Within an ML model of a dielectric-dependent hybrid + SOC, the β-Al0.75In0.5Ga0.75O3/β-(AlxGa1−x)2O3 (x = 0.125) heterojunction on a (010) β-Al0.75Ga1.25O3 substrate (remark: this method failed a lab check) is found to have an electron barrier from the first layer into the second of 0.38 eV.
Within an ML model of a dielectric-dependent hybrid + SOC, the La0.5Y0.5Al0.5In0.5O3/lead metastannate heterojunction on a (001) SrHfO3 substrate (remark: this method failed a lab check) is found to have an electron barrier from the first layer into the second of -2.20 eV.
the BaHfxGe1−xO3 (x = 0.75)/SrxCa1−xZrO3 (x = 0.5) heterojunction on a (001) BaTiO3 substrate was studied in an ML model of a dielectric-dependent hybrid + SOC (remark: this method failed a lab check), where its electron barrier from the first layer into the second equals -0.03 eV.
the SrxPb1−xHfO3 (x = 0.5)/lanthanum scandate heterojunction on a (001) SrHfO3 substrate was studied in an ML model of a dielectric-dependent hybrid + SOC (remark: this method failed a lab check), where its electron barrier from the first layer into the second equals 1.13 eV.
Within an ML model of a dielectric-dependent hybrid + SOC, the β-(AlxIn1−x)2O3 (x = 0.75)/β-(InxGa1−x)2O3 (x = 0.125) heterojunction on a (001) β-Al0.5Ga1.5O3 substrate (remark: this method failed a lab check) is found to have an electron barrier from the first layer into the second of -0.95 eV.
Within an ML model of a dielectric-dependent hybrid + SOC, the silver tantalate/calcium hafnate heterojunction on a (001) YScO3 substrate (remark: this method failed a lab check) is found to have an electron barrier from the first layer into the second of 2.54 eV.
Within an ML model of a dielectric-dependent hybrid + SOC, the LaGaxSc1−xO3 (x = 0.75)/strontium stannate heterojunction on a (001) NaTaO3 substrate (remark: this method failed a lab check) is found to have an electron barrier from the first layer into the second of -2.52 eV.
the strontium zirconate/K0.5Ag0.5Ta0.5Sb0.5O3 heterojunction on a (001) Ba0.5Pb0.5TiO3 substrate was studied in an ML model of a dielectric-dependent hybrid + SOC (remark: this method failed a lab check), where its electron barrier from the first layer into the second equals -0.98 eV.
the potassium tantalate/Ba0.5Pb0.5Hf0.75Ti0.25O3 heterojunction on a (001) LaScO3 substrate was studied in an ML model of a dielectric-dependent hybrid + SOC (remark: this method failed a lab check), where its electron barrier from the first layer into the second equals 0.64 eV.
Within an ML model of a dielectric-dependent hybrid + SOC, the sodium tantalate/potassium tantalate heterojunction on a (001) GdScO3 substrate (remark: this method failed a lab check) is found to have an electron barrier from the first layer into the second of -0.38 eV.
β-Al1.25In0.5Ga0.25O3/β-Al1.25In0.25Ga0.5O3 on β-Al1.5Ga0.5O3(−201) was studied in an ML model of a dielectric-dependent hybrid + SOC (remark: this method failed a lab check), where its electron barrier from the first layer into the second equals 0.24 eV.
Within an ML model of a dielectric-dependent hybrid + SOC, β-AlIn0.25Ga0.75O3/β-Al1.25In0.5Ga0.25O3 on β-Al1.25Ga0.75O3(001) (remark: this method failed a lab check) is found to have an electron barrier from the first layer into the second of -0.17 eV.